Approximate values: calculated results with some random noise added.

The table lists the approximate DFT (r2SCAN) E$_{rel}$ (lowest found at r = 4.52 Å, q = +3, zero at the nearest pair) for substitutional Te adjacent to substitutional Sb in diamond cubic Si (Fd-3m) as -0.55 eV.
When substitutional Sb on Si site 3 (4 Ti and 3 Si neighbors) in layer 1 of the a-Ti$_{0.62}$Si$_{0.38}$/Si interface (sample 2) is treated with approximate r²SCAN (VASP, relaxed, force limit: 0.01, spin orbit: False), the Φ$_{Bn}$ shift is -0.2 eV.
Note that the approximate HSE06 + SOC valence band offset (AlP$_{0.625}$Sb$_{0.375}$ relative to In$_{0.625}$Al$_{0.375}$P) for AlP0.625Sb0.375/In0.625Al0.375P on In0.125Al0.875As(001) is about 0.5 eV.
In this work, the interfacial segregation energy (Si bulk reference) for gallium occupying Ge or Si lattice sites at the interface of Si$_{0.75}$Ge$_{0.25}$ on (001)-oriented silicon (0.84·10¹⁴ at./cm²) (remark: the alloy is an ordered stand-in) at the approximate DFT (r2SCAN) level is about -0.2 eV.
In the approximate HSE06 + SOC description of the Cd$_{0.375}$Mg$_{0.625}$S$_{0.1875}$Te$_{0.8125}$–CdTe heterointerface on CdTe(001), the valence band offset (Cd$_{0.375}$Mg$_{0.625}$S$_{0.1875}$Te$_{0.8125}$ relative to CdTe) is -0.62 eV.
What does approximate DFT (r2SCAN) give for the (0/−) charge transition level above the VBM of Zn on Al's site in wurtzite AlN (P63mc)? about 0.62 eV.
Based on approximate DFT (r2SCAN), the E$_m$ (3D, upper bound) for P$_\text{i}$ migration in tetragonal SnO$_2$ (P4$_2$/mnm, rutile, charge state +3) (remark: At the lowest form or the saddle a carrier is only weakly bound, and spreads over much of the supercell) is estimated at 2.3 eV.
Turning to a trigonal Te(10-10)/cubic KBr(100) stack, the approximate r²SCAN+rVV10 with HSE06 band edges conduction band offset (Te relative to KBr) amounts to -3.10 eV.
At the approximate DFT (r2SCAN) level, the partition energy E$_{part}$ (in In$_{0.25}$Ga$_{0.75}$As − in GaAs) for Sb in place of As at the interface of In0.25Ga0.75As on GaAs(001) (1.56×10¹⁴ per cm²) is about 0.0 eV.
